Calculated results with some random noise added

formula; system; theory; pair binding energy (neutral pair from neutral constituents, energy released on pairing) [eV]
hexagonal gallium mononitride; Zn–Fe complex (ZnGa–FeGa); approximate HSE; 0.43